| Compound | Symmetry | Case | Functional | Solution energy E_sol (elemental solute reference) [eV] |
|---|---|---|---|---|
| Ir | Fm-3m | isolated Si solute atom | ML-r2SCAN meta-GGA | -0.43 |